Compound & Symmetry & Theory & Intensity reflection coefficient at 450 nm [%] \\
\hline
Al$_{2}$AuCa$_{5}$ & I4/mcm, No. 140 & ML-r²SCAN & 60.6 \\
Co$_{7}$Pt$_{27}$Rh$_{6}$ & P1, No. 1 & ML-r²SCAN & 67.6 \\
InSn$_{2}$Te$_{4}$Y & I$\bar{4}$m2, No. 119 & ML-r²SCAN+rVV10 & 55.2 \\
As$_{3}$Bi$_{2}$Sr$_{3}$Ta$_{3}$ & P$\bar{3}$1m, No. 162 & ML-r²SCAN+rVV10 & 38.9 \\
CGeS$_{2}$Sc$_{4}$ & P2/m, No. 10 & ML-r²SCAN & 37.1 \\
Cu$_{6}$MgSc$_{2}$ & P6/mmm, No. 191 & ML-r²SCAN & 49.4 \\
CaCo$_{2}$P$_{2}$ & I4/mmm, No. 139 & ML-r²SCAN & 39.5 \\
Nb$_{2}$NiSe$_{4}$Te$_{2}$ & C2/m, No. 12 & ML-r²SCAN+rVV10 & 38.4 \\
As$_{4}$Eu$_{2}$Mg$_{4}$P$_{2}$Zn$_{3}$ & P2/m, No. 10 & ML-r²SCAN & 39.6 \\
NiY$_{2}$Zn & Fm$\bar{3}$m, No. 225 & ML-r²SCAN+rVV10 & 41.9 \\
Fe$_{2}$Nb$_{3}$Si$_{3}$Ta & R$\bar{3}$m, No. 166 & ML-r²SCAN & 51.9 \\
Ni$_{3}$PtSc$_{4}$ & Fm$\bar{3}$m, No. 225 & ML-r²SCAN & 34.6 \\